Calculated results with some random noise added

corundum (Al2O3), pair made of a zirconium-on-aluminum substitution and a silicon-on-aluminum substitution
functional: approximate DFT-HSE06
remark: some electrons of Si_Al–Zr_Al(-3) may be the host's own; some electrons of Si_Al(-2) may be the host's own
E_bind ((Si_Al-Zr_Al)^{-3} formed from Si_Al^{-2} + Zr_Al^{-1}, > 0 is attractive): 1.47 eV

monoclinic HfO2 (space group P2_1/c), pair made of a strontium-on-hafnium substitution and a barium-on-hafnium substitution
functional: approximate DFT-HSE06
remark: the host may rearrange around Ba_Hf(0)
E_bind ((Ba_Hf-Sr_Hf)^{-2} formed from Ba_Hf^{0} + Sr_Hf^{-2}, > 0 is attractive): 1.09 eV